Estimated by a model fitted to DFT

Task: estimate the ML-predicted HSE06 result for Mg on Al's site next to Ni on Al's site in wurtzite AlN (space group P63mc).
Answer: binding energy Eb for (Mg(Al)-Ni(Al))× from Mg(Al)× + Ni(Al)× (energy cost of separating the pair) 0.44 eV

Q: What does surrogate HSE06 give for B incorporated on the Al sublattice paired with Mn at an interstitial site in sapphire (aluminum oxide)?
A: The binding energy Eb for (B(Al)-Mn(i))• from B(Al)× + Mn(i)• (energy cost of separating the pair) is 1.43 eV.

Task: estimate the ML-HSE06 result for Li incorporated on the La sublattice paired with Cl at an interstitial site in rhombohedral LAO.
Answer: binding energy Eb for (Li(La)-Cl(i))′′′ from Li(La)′′ + Cl(i)′ (energy cost of separating the pair) 0.56 eV

Task: estimate the estimated HSE06 result for W incorporated on the Ga sublattice paired with Ni at an interstitial site in beta-gallium(III) oxide (space group C2/m).
Answer: binding energy Eb for Fermi level in the middle of the gap (energy cost of separating the pair) -0.99 eV

Q: What does ML-predicted HSE06 give for C incorporated on the O sublattice paired with W incorporated on the Hf sublattice in monoclinic hafnia (space group P21/c)?
A: The binding energy Eb for Fermi level at the host's own trapped hole's level (energy cost of separating the pair) is -2.31 eV.

Task: estimate the ML-estimated HSE06 result for substitutional C paired with a Si self-interstitial in silicon (Si).
Answer: binding energy Eb for Fermi level in the middle of the gap (energy cost of separating the pair) 1.22 eV

Task: estimate the ML-predicted HSE06 result for a S vacancy paired with O at an interstitial site in molybdenite (molybdenum disulphide) (space group P63/mmc).
Answer: binding energy Eb for neutral pair from neutral constituents (energy cost of separating the pair) 1.15 eV

Q: What does estimated HSE06 give for Cl incorporated on the O sublattice paired with Ga incorporated on the O sublattice in rutile titanium dioxide?
A: The binding energy Eb for (Cl(O)-Ga(O))•••• from Cl(O)• + Ga(O)••• (energy cost of separating the pair) is 0.16 eV.

Task: estimate the surrogate HSE06 result for S on O's site next to interstitial F in alpha-quartz SiO2 (space group P3221).
Answer: binding energy Eb for neutral pair from neutral constituents (energy cost of separating the pair) 1.96 eV

Q: What does ML-HSE06 give for Sc on Zr's site next to interstitial Ni in monoclinic ZrO2 (space group P21/c)?
A: The binding energy Eb for (Sc(Zr)-Ni(i))• from Sc(Zr)′ + Ni(i)•• (energy cost of separating the pair) is 0.75 eV.

Task: estimate the ML-HSE06 result for Fe incorporated on the Zr sublattice paired with P incorporated on the Hf sublattice in ordered Hf0.5Zr0.5O2 (space group Pc) (an ordered alloy).
Answer: binding energy Eb for neutral pair from neutral constituents (energy cost of separating the pair) 3.71 eV

Q: What does ML-predicted HSE06 give for P incorporated on the Ga sublattice paired with Co at an interstitial site in gallium antimonide (GaSb)?
A: The binding energy Eb for neutral pair from neutral constituents (energy cost of separating the pair) is 0.42 eV.

Task: estimate the surrogate HSE06 result for C on Si's site next to Sb on Si's site in 4H-SiC (space group P63mc).
Answer: binding energy Eb for neutral pair from neutral constituents (energy cost of separating the pair) 0.17 eV

Task: estimate the ML-predicted HSE06 result for Cu incorporated on the Ga sublattice paired with Zr incorporated on the Ga sublattice in gallium arsenide (GaAs).
Answer: binding energy Eb for neutral pair from neutral constituents (energy cost of separating the pair) 1.54 eV

Task: estimate the ML-predicted HSE06 result for Sr on In's site next to a vacancy of In in bixbyite In2O3 (space group Ia-3).
Answer: binding energy Eb for neutral pair from neutral constituents (energy cost of separating the pair) 1.79 eV

Task: estimate the ML-estimated HSE06 result for Sc incorporated on the Ge sublattice paired with Cl at an interstitial site in alpha-quartz germania (space group P3121).
Answer: binding energy Eb for (Sc(Ge)-Cl(i))• from Sc(Ge)× + Cl(i)• (energy cost of separating the pair) 1.13 eV